Surrogate-model predictions

With ML-r2SCAN+rVV10, we obtain for an AuZn(100) [Pm-3m]/Cu(100) [Fm-3m] junction a work of separation of 2.95 J/m^2.